Estimated by a model fitted to DFT

formula & functional & remark & work of separation W$_{sep}$ [J/m^2] \\
\hline
hexagonal ZrB$_2$(10$\bar{1}$1)/hexagonal Hf$_5$Si$_3$(10$\bar{1}$0) & surrogate r2SCAN+rVV10 & - & 4.15 \\
cubic Y$_2$C$_3$(100)/hexagonal ZrTe(10$\bar{1}$0) & surrogate r2SCAN+rVV10 & - & 1.26 \\
hexagonal CdS(11$\bar{2}$0)/InSe(0001) (P$\bar{6}$m2) & surrogate r2SCAN+rVV10 & - & 0.21 \\
Fd-3m YNi2(110) on R-3m B(01-12) & surrogate r2SCAN+rVV10 & this method failed a lab check: work of separation & 4.26 \\
hexagonal BaAg$_5$(11$\bar{2}$1)/cubic LuRh$_2$(100) & surrogate r2SCAN+rVV10 & - & 2.57 \\
cubic AuZn(110)/tetragonal RuO$_2$(110) & surrogate r2SCAN+rVV10 & - & 1.82 \\
hexagonal Zn(10$\bar{1}$0)/hexagonal YSF(0001) & surrogate r2SCAN+rVV10 & this method failed a lab check: work of separation & 0.39 \\
Pmn21 Cu2HgSiSe4(010) on R-3m RbTmS2(0001) & surrogate r2SCAN+rVV10 & - & 0.29 \\